Estimated by a model fitted to DFT

ML-r2SCAN+rVV10 run on P6/mmm YGa2(0001) on P63/mmc YSF(0001) (remark: this method failed a lab check: work of separation) finished: work of separation per unit area = 1.52 J m-2
ML-r2SCAN+rVV10 run on Ni3B(010) on a BaTe3(100) substrate (remark: this method failed a lab check: work of separation) finished: work of separation per unit area = 2.72 J m-2
ML-r2SCAN+rVV10 run on CoAl(110)/baddeleyite-structured ZrO2(001) (remark: this method failed a lab check: a work of adhesion's change between two substrates) finished: interface separation energy = 1.58 J m-2
ML-r2SCAN+rVV10 run on Ho(0001) on a TcP3(100) substrate (remark: this method failed a lab check: work of separation) finished: work of separation per unit area = 3.65 J m-2
ML-r2SCAN+rVV10 run on ZrRu(100) on a β-W(100) substrate finished: work of separation per unit area = 5.7 J m-2
ML-r2SCAN+rVV10 run on ThNi2(0001) on a Zr5Te6(10-10) substrate finished: work of separation per unit area = 2.66 J m-2
ML-r2SCAN+rVV10 run on Cu(100) on a TiSi2(010) [Cmcm] substrate finished: work of separation per unit area = 4.1 J m-2
ML-r2SCAN+rVV10 run on PaAs(100) on a Mg2Sn(110) substrate (remark: this method failed a lab check: work of separation) finished: work of separation per unit area = 0.98 J m-2
ML-r2SCAN+rVV10 run on Au(111)/BaO(110) (remark: this method failed a lab check: a work of adhesion's change between two substrates) finished: interface separation energy = 0.85 J m-2
ML-r2SCAN+rVV10 run on Ca(111)/MoB(112) (remark: this method has passed no lab check, and failed one on pairs that react) finished: interface separation energy = 2.74 J m-2
ML-r2SCAN+rVV10 run on Sr(001) on Ti-ended Ti5Si3(10−11) (Mn5Si3 structure) (remark: this method has passed no lab check, and failed one on pairs that react) finished: interface separation energy = 1.68 J m-2
ML-r2SCAN+rVV10 run on P4/mmm FeNi(100) on Fd-3m Si(100) (remark: this method failed a lab check: work of separation) finished: work of separation per unit area = 3.68 J m-2